A fitted model's guesses (not calculations).

Compound; Method; Remark; Result
In₀.₈₁₂₅Ga₀.₁₈₇₅As₀.₆₈₇₅P₀.₃₁₂₅–In₀.₆₂₅Al₀.₃₇₅As₀.₈₁₂₅P₀.₁₈₇₅ heterointerface grown on GaSb(110); ML-HSE06+SOC; this method failed a lab check; valence band offset (In₀.₈₁₂₅Ga₀.₁₈₇₅As₀.₆₈₇₅P₀.₃₁₂₅ relative to In₀.₆₂₅Al₀.₃₇₅As₀.₈₁₂₅P₀.₁₈₇₅) 0.10 eV
Si₀.₉₆₈₇₅Sn₀.₀₃₁₂₅–Si₀.₁₂₅Ge₀.₈₇₅ heterointerface grown on Si₀.₂₅Ge₀.₇₅(001); ML-HSE06+SOC; this method failed a lab check; valence band offset (Si₀.₉₆₈₇₅Sn₀.₀₃₁₂₅ relative to Si₀.₁₂₅Ge₀.₈₇₅) -0.48 eV
In₀.₃₇₅Ga₀.₆₂₅P–MgSe₀.₈₁₂₅Te₀.₁₈₇₅ heterointerface grown on InP(001); ML-HSE06+SOC; this method failed a lab check; valence band offset (In₀.₃₇₅Ga₀.₆₂₅P relative to MgSe₀.₈₁₂₅Te₀.₁₈₇₅) 0.94 eV
cadmium sulfide–In₀.₇₅Al₀.₂₅As₀.₇₅P₀.₂₅ heterointerface grown on InP(001); ML-HSE06+SOC; this method failed a lab check; valence band offset (CdS relative to In₀.₇₅Al₀.₂₅As₀.₇₅P₀.₂₅) -1.20 eV
Hg0.25Cd0.6875Mg0.0625Se0.4375Te0.5625/In0.375Ga0.625As on InSb(110); ML-HSE06+SOC; this method failed a lab check; valence band offset (Hg₀.₂₅Cd₀.₆₈₇₅Mg₀.₀₆₂₅Se₀.₄₃₇₅Te₀.₅₆₂₅ relative to In₀.₃₇₅Ga₀.₆₂₅As) -0.57 eV
In₀.₂₅Ga₀.₇₅As₀.₅₆₂₅P₀.₄₃₇₅–Si₀.₃₄₃₇₅Ge₀.₆₅₆₂₅ heterointerface grown on GaAs(001); ML-HSE06+SOC; this method failed a lab check; valence band offset (In₀.₂₅Ga₀.₇₅As₀.₅₆₂₅P₀.₄₃₇₅ relative to Si₀.₃₄₃₇₅Ge₀.₆₅₆₂₅) -0.44 eV
In₀.₈₇₅Al₀.₁₂₅As₀.₁₈₇₅P₀.₈₁₂₅–aluminum phosphide heterointerface grown on AlAs₀.₆₂₅P₀.₃₇₅(001); ML-HSE06+SOC; this method failed a lab check; valence band offset (In₀.₈₇₅Al₀.₁₂₅As₀.₁₈₇₅P₀.₈₁₂₅ relative to AlP) 0.72 eV
Si0.84375Ge0.15625/Zn0.8125Mg0.1875S0.875Te0.125 on Ge(001); ML-HSE06+SOC; this method failed a lab check; valence band offset (Si₀.₈₄₃₇₅Ge₀.₁₅₆₂₅ relative to Zn₀.₈₁₂₅Mg₀.₁₈₇₅S₀.₈₇₅Te₀.₁₂₅) 1.03 eV
In0.625Ga0.375As0.6875P0.3125/In0.25Al0.75As0.25Sb0.75 on InP(001); ML-HSE06+SOC; this method failed a lab check; valence band offset (In₀.₆₂₅Ga₀.₃₇₅As₀.₆₈₇₅P₀.₃₁₂₅ relative to In₀.₂₅Al₀.₇₅As₀.₂₅Sb₀.₇₅) -0.54 eV
Hg0.1875Mg0.8125Se/MgS0.25Se0.75 on Hg0.1875Mg0.8125Se(001); ML-HSE06+SOC; this method failed a lab check; valence band offset (Hg₀.₁₈₇₅Mg₀.₈₁₂₅Se relative to MgS₀.₂₅Se₀.₇₅) 0.43 eV
GaAs₀.₇₅Sb₀.₂₅–In₀.₅Ga₀.₅Sb heterointerface grown on InP(001); ML-HSE06+SOC; this method failed a lab check; valence band offset (GaAs₀.₇₅Sb₀.₂₅ relative to In₀.₅Ga₀.₅Sb) -0.67 eV
In₀.₅Ga₀.₅As₀.₅₆₂₅P₀.₄₃₇₅–InP₀.₈₇₅Sb₀.₁₂₅ heterointerface grown on GaP(001); ML-HSE06+SOC; this method failed a lab check; valence band offset (In₀.₅Ga₀.₅As₀.₅₆₂₅P₀.₄₃₇₅ relative to InP₀.₈₇₅Sb₀.₁₂₅) -0.23 eV
Al₀.₀₆₂₅Ga₀.₉₃₇₅As₀.₄₃₇₅Sb₀.₅₆₂₅–In₀.₂₅Ga₀.₇₅As heterointerface grown on InP(001); ML-HSE06+SOC; this method failed a lab check; valence band offset (Al₀.₀₆₂₅Ga₀.₉₃₇₅As₀.₄₃₇₅Sb₀.₅₆₂₅ relative to In₀.₂₅Ga₀.₇₅As) 0.32 eV
In₀.₂₅Ga₀.₇₅As₀.₃₁₂₅Sb₀.₆₈₇₅–In₀.₁₈₇₅Al₀.₈₁₂₅As₀.₇₅Sb₀.₂₅ heterointerface grown on InAs(001); ML-HSE06+SOC; this method failed a lab check; valence band offset (In₀.₂₅Ga₀.₇₅As₀.₃₁₂₅Sb₀.₆₈₇₅ relative to In₀.₁₈₇₅Al₀.₈₁₂₅As₀.₇₅Sb₀.₂₅) 0.50 eV
Al₀.₂₅Ga₀.₇₅As₀.₅₆₂₅P₀.₁₈₇₅Sb₀.₂₅–Si₀.₄₀₆₂₅Ge₀.₅₉₃₇₅ heterointerface grown on Si₀.₂₅Ge₀.₇₅(001); ML-HSE06+SOC; this method failed a lab check; valence band offset (Al₀.₂₅Ga₀.₇₅As₀.₅₆₂₅P₀.₁₈₇₅Sb₀.₂₅ relative to Si₀.₄₀₆₂₅Ge₀.₅₉₃₇₅) -0.03 eV
In₀.₅₆₂₅Al₀.₄₃₇₅As–In₀.₆₂₅Al₀.₃₇₅As₀.₈₇₅P₀.₁₂₅ heterointerface grown on InP(001); ML-HSE06+SOC; this method failed a lab check; valence band offset (In₀.₅₆₂₅Al₀.₄₃₇₅As relative to In₀.₆₂₅Al₀.₃₇₅As₀.₈₇₅P₀.₁₂₅) 0.00 eV
In₀.₇₅Al₀.₂₅P₀.₉₃₇₅Sb₀.₀₆₂₅–In₀.₇₅Al₀.₂₅As₀.₅P₀.₅ heterointerface grown on MgS₀.₆₈₇₅Se₀.₃₁₂₅(110); ML-HSE06+SOC; this method failed a lab check; valence band offset (In₀.₇₅Al₀.₂₅P₀.₉₃₇₅Sb₀.₀₆₂₅ relative to In₀.₇₅Al₀.₂₅As₀.₅P₀.₅) -0.11 eV
In₀.₉₃₇₅Ga₀.₀₆₂₅As–In₀.₇₅Al₀.₂₅As₀.₈₇₅Sb₀.₁₂₅ heterointerface grown on InAs(001); ML-HSE06+SOC; this method failed a lab check; valence band offset (In₀.₉₃₇₅Ga₀.₀₆₂₅As relative to In₀.₇₅Al₀.₂₅As₀.₈₇₅Sb₀.₁₂₅) -0.03 eV
In₀.₁₂₅Al₀.₈₁₂₅Ga₀.₀₆₂₅As₀.₆₈₇₅P₀.₃₁₂₅–GaAs₀.₆₈₇₅Sb₀.₃₁₂₅ heterointerface grown on GaAs(001); ML-HSE06+SOC; this method failed a lab check; valence band offset (In₀.₁₂₅Al₀.₈₁₂₅Ga₀.₀₆₂₅As₀.₆₈₇₅P₀.₃₁₂₅ relative to GaAs₀.₆₈₇₅Sb₀.₃₁₂₅) -1.06 eV
Si₀.₃₁₂₅Ge₀.₆₈₇₅–Zn₀.₅₆₂₅Cd₀.₁₈₇₅Mg₀.₂₅S₀.₃₁₂₅Se₀.₆₈₇₅ heterointerface grown on Zn₀.₈₁₂₅Cd₀.₁₈₇₅Se(001); ML-HSE06+SOC; this method failed a lab check; valence band offset (Si₀.₃₁₂₅Ge₀.₆₈₇₅ relative to Zn₀.₅₆₂₅Cd₀.₁₈₇₅Mg₀.₂₅S₀.₃₁₂₅Se₀.₆₈₇₅) 1.64 eV
In0.0625Al0.9375As/InAs0.8125P0.1875 on GaAs(001); ML-HSE06+SOC; this method failed a lab check; valence band offset (In₀.₀₆₂₅Al₀.₉₃₇₅As relative to InAs₀.₈₁₂₅P₀.₁₈₇₅) -0.71 eV
GaAs₀.₉₃₇₅Sb₀.₀₆₂₅–GaP₀.₇₅Sb₀.₂₅ heterointerface grown on GaP(001); ML-HSE06+SOC; this method failed a lab check; valence band offset (GaAs₀.₉₃₇₅Sb₀.₀₆₂₅ relative to GaP₀.₇₅Sb₀.₂₅) 0.06 eV
In₀.₇₅Ga₀.₂₅P–Cd₀.₁₈₇₅Mg₀.₈₁₂₅S heterointerface grown on GaAs(110); ML-HSE06+SOC; this method failed a lab check; valence band offset (In₀.₇₅Ga₀.₂₅P relative to Cd₀.₁₈₇₅Mg₀.₈₁₂₅S) 1.93 eV
gallium arsenide–In₀.₈₇₅Ga₀.₁₂₅As₀.₃₁₂₅P₀.₆₈₇₅ heterointerface grown on InP(001); ML-HSE06+SOC; this method failed a lab check; valence band offset (GaAs relative to In₀.₈₇₅Ga₀.₁₂₅As₀.₃₁₂₅P₀.₆₈₇₅) 0.42 eV